Estimated by a model fitted to DFT

| formula | functional | work of separation [J/m²] |
|---|---|---|
| cubic silver(111)/trigonal Ti6O(0001) | ML-r2SCAN+rVV10 | 3.51 |
| monoclinic Ni3Sn4(100)/tantalum nitride (10-11) [P-6m2] | ML-r2SCAN+rVV10 | 3.77 |